# Predictions of a model fitted to DFT for possibly hypothetical materials

Compound, Symmetry, Case, Method, Remark, Result
Ni(111)/V2C(111) (ζ-Fe2N structure), -, -, ML-r2SCAN+rVV10, this method failed a lab check, work of separation 4.0 J/m²
orthorhombic SnBeK2Se2S2, "Fmm2, #42", -, ML-r2SCANh, without LO-TO splitting, highest-frequency Γ mode without LO–TO splitting 530 cm^-1
rhombohedral Mg2Ca2As2S, "R-3m, #166", "neutral V_S center, S-rich growth conditions", ML-r²SCAN, -, defect formation enthalpy ΔH_f 5.5 eV
Y3Ni on amorphous HfO2 with 7 O/nm² between them, -, -, ML-r²SCAN, a learned potential made the glass; this method failed a lab check, effective work function 3.3 eV